- Rh(001) in contact with LaScO3(001): ML-r2SCAN+rVV10 with HSE06 band edges n-type Schottky barrier height 2.7 eV
- hafnium silicon niobium oxide glass (Si/(Hf+Si+Nb) = 0.23, Nb/(Hf+Si+Nb) = 0.12): ML-r2SCAN+rVV10 (remark: a learned potential made the glass) Young's modulus (Y) 113 GPa
- yttrium thorium germanide YThGe2 in P21/m, monoclinic, (10-2)-oriented surface: ML-r2SCAN E_vac − E_F 3.2 eV
- calcium lead selenide Ca3PbSe4 in P2/c, monoclinic, (10-1)-oriented surface, from the bulk band edges: ML-r2SCAN+rVV10 ionisation energy 4.7 eV